Rough figures, taken from calculations and perturbed at random.

This section concerns WS2 on MoSeS, whose conduction band offset ΔEc (positive if lower in MoSeS) in approximate r2SCAN+rVV10 with HSE06 band edges is 0.57 eV.
Checked the approximate r2SCAN+rVV10 with HSE06 band edges conduction band offset ΔEc (positive if lower in CdI2) for a WSe2/CdI2 heterobilayer and got 0.0 eV.
The short answer is that the approximate r2SCAN+rVV10 with HSE06 band edges conduction band offset ΔEc (positive if lower in MoSeS) for Mo0.5W0.5Te2 on MoSeS is about 0.3 eV.
Entry for a CaI2/SnSe2 heterobilayer: approximate r2SCAN+rVV10 with HSE06 band edges conduction band offset ΔEc (positive if lower in SnSe2) = about 2.56 eV.
Method: approximate r2SCAN+rVV10 with HSE06 band edges; property: conduction band offset ΔEc (positive if lower in WTe2); structure: BiOCl on WTe2 (remark: unreliable, as it has next to no gap); value: -0.86 eV.
